Surrogate-model predictions

Bi2Ti4O11(201) covered by CoPt(001)
functional: ML-r2SCAN+rVV10
remark: this method failed a lab check: work of separation
work of separation: 1.92 J/m²

Nb2AlC(0001) covered by Co2FeAl(110)
functional: ML-r2SCAN+rVV10
work of separation: 5.04 J/m²

Fm-3m Cu(100) on I-4 ZnAl2Se4(100)
functional: ML-r2SCAN+rVV10
remark: this method failed a lab check: work of separation
work of separation: 0.82 J/m²

OsAs2(101) covered by BaS(100)
functional: ML-r2SCAN+rVV10
work of separation: 0.77 J/m²

Ibam Ba2ZnAs2(010) on P213 RuGe(100)
functional: ML-r2SCAN+rVV10
work of separation: 1.88 J/m²

trigonal SiO2(10-10) covered by NiB(110)
functional: ML-r2SCAN+rVV10
remark: this method failed a lab check: work of separation
work of separation: 1.96 J/m²

RbHoO2(0001) covered by Rb2Te(110)
functional: ML-r2SCAN+rVV10
work of separation: 0.18 J/m²

TiN(001) on Li3PO4(010) (lithiophosphate structure)
functional: ML-r2SCAN+rVV10
remark: this method failed a lab check: a work of adhesion's change between two substrates
work of separation: 0.69 J/m²

Sc2C(0001) covered by Ir(111)
functional: ML-r2SCAN+rVV10
work of separation: 4.86 J/m²

Pm-3m TmAu(111) on Pm-3m HoRh(111)
functional: ML-r2SCAN+rVV10
work of separation: 3.51 J/m²

KTaO3(110) covered by Cu2ZnGeSe4(101)
functional: ML-r2SCAN+rVV10
work of separation: 0.76 J/m²

Fm-3m ErAs(100) on Fm-3m RbI(100)
functional: ML-r2SCAN+rVV10
remark: this method failed a lab check: work of separation
work of separation: 0.32 J/m²

KLaS2(0001) covered by PbSe(100)
functional: ML-r2SCAN+rVV10
work of separation: 0.22 J/m²

MnO2(100) covered by MgO(100)
functional: ML-r2SCAN+rVV10
work of separation: 1.08 J/m²

Re(10-11) covered by AuSn(0001)
functional: ML-r2SCAN+rVV10
work of separation: 3.34 J/m²

Sr4As2O(001) covered by CaIr2P2(10-10)
functional: ML-r2SCAN+rVV10
work of separation: 1.66 J/m²

PrCd(111) covered by CoSn2(100)
functional: ML-r2SCAN+rVV10
work of separation: 2.34 J/m²

SnF3(110) covered by PtGeSe(010)
functional: ML-r2SCAN+rVV10
work of separation: 0.31 J/m²

I-4 Zr3Te(110) on I4/mmm In(101)
functional: ML-r2SCAN+rVV10
work of separation: 3.13 J/m²

Ag3Sn(100) covered by MoC(10-11)
functional: ML-r2SCAN+rVV10
work of separation: 2.42 J/m²

MnPt(001) covered by ZrB2(11-20)
functional: ML-r2SCAN+rVV10
work of separation: 3.85 J/m²

Cu2O(110) covered by LaNi2(110)
functional: ML-r2SCAN+rVV10
remark: this method failed a lab check: work of separation
work of separation: 3.26 J/m²

Cmcm HfTe5(010) on P-3m1 Ti2O(0001)
functional: ML-r2SCAN+rVV10
work of separation: 2.05 J/m²

Pbcn Mo2C(010) on Pnnm RuSb2(010)
functional: ML-r2SCAN+rVV10
remark: this method failed a lab check: work of separation
work of separation: 2.63 J/m²